Estimates, from a fitted model

# ML-estimated polycrystalline bulk modulus [GPa]; ML-estimated Hill shear modulus [GPa]
Ca0.6Zn0.4FeGe2O6: 130, 49.6
SrMg2Bi2: 36.5, 24.6
Zr2.86N3.7O0.3: 217, 122
KLiO: 40.6, 19.9
K0.97Na0.03Fe4Sb12 (Im-3): 83, 47.3
TbCoAg5: 98, 31.7
Ta0.5W0.5: 252, 93
IrB2: 311, 116
CdO0.97F0.03: 147, 46.4
CeTeO5: 89, 48.7
LaMn2Au4: 103, 33.8
CoIr7: 333, 199
Zr4AlCu: 103, 40.5
SrNi2O4: 131, 49.8
LaAuAs2: 88, 38.3